# ML estimates for real and hypothetical materials (not simulated directly)

crystal; symmetry; system; functional; remark; result
ScAl3Ti4O12; No. 146; T/K = 300; ML-r²SCAN; -; median lifetime (heat carriers) 9 ps
CaAgSbTe3; No. 11; -; ML-r2SCAN+rVV10; -; zero point energy 18 meV/atom
ordered Zn0.5Cd0.5S; No. 31; -; ML-r²SCAN; -; birefringence 0.03
V4NiC2P; No. 187; -; ML-r²SCAN; -; interband ε2 (1 eV) 52
Ce9TiGaSe9O8; P31m; -; ML-r²SCAN; -; lead of parallel spins over the best other order 1 meV per magnetic atom
TiWB2; No. 38; -; ML-r²SCAN; -; lowest plasma frequency 3.3 eV
VPd2 on H-terminated diamond(110); -; -; ML-r2SCAN with HSE06 band edges; this method failed a lab check; hole barrier 0.4 eV
HfAsN3O8; No. 51; -; ML-r2SCAN+rVV10; -; distance to the next valence band 0.00 eV
CsRe3Se4Te2; No. 14; -; ML-HSE; -; predicted least direct gap with spin-orbit coupling 1.6 eV
Ti2ZrNi3Al3; No. 38; -; ML-r²SCAN; -; longitudinal sound speed 6.7 km/s
Ag2CdGeTe2S2; No. 5; -; ML-r2SCAN+rVV10; -; electron density of states mass 0.10 m_e
Ba8Pd3Sn2; Cmmm; -; ML-r²SCAN; -; interband ε2 (1.25 eV) 15
Sc3SiTe2; No. 63; -; ML-r²SCAN; -; volume 24 Å³/atom
SbHf3N5; No. 63; -; ML-r²SCAN; -; density 10 g/cm³
Zr8As3PSe4; No. 166; -; ML-r2SCAN+rVV10; -; wavelength (dip in reflectance) 447 nm
Hf3Cr2CuRh3; No. 189; -; ML-r²SCAN; probably metallic, and in good metals electrons carry most of the heat; minimum lattice thermal conductivity 0.83 W/(m K)
HfPd3/CdZnTe2(110) stack; -; -; ML-r2SCAN with HSE06 band edges; this method failed a lab check; hole barrier 0.9 eV
Au2CuSn3; No. 25; -; ML-r²SCAN; -; magnetic moment 0.00 μB/atom
Sr2TaGe3; Pmm2; -; ML-r2SCAN+rVV10; -; permittivity at 633 nm (ε1) 7
Ca3Ni2Au2Ge4; No. 71; -; ML-r²SCAN; -; reflectance (450 nm) 41 %
Mn3Pd; No. 221; -; ML-r²SCAN; -; reflectance (633 nm) 52 %
BGaO3; No. 127; -; ML-r²SCAN; -; electron density of states mass 0.5 m_e
In0.5Al0.4375Ga0.0625P–In0.125Al0.875As0.6875P0.3125 heterointerface on a (001) GaP substrate; -; -; ML-HSE06 + spin-orbit coupling; -; predicted second layer's gap 1.6 eV
Ca8SrY2; C2/m; -; ML-r²SCAN; probably metallic, and in good metals electrons carry most of the heat; minimum lattice thermal conductivity 0.37 W/(m K)